Estimated by a model fitted to DFT

germanium-I, F_{i}–Li_{i} by ML-HSE06 → pair binding energy (F_{i} (q = -1) + Li_{i} (q = +1) -> (F_{i}–Li_{i}) (q = 0), energy released on pairing) 0.55 eV
w-aluminum nitride, P_{Al}–V_{N} by ML-predicted HSE06 → pair binding energy (P_{Al} (q = 0) + V_{N} (q = -1) -> (P_{Al}–V_{N}) (q = -1), energy released on pairing) 2.92 eV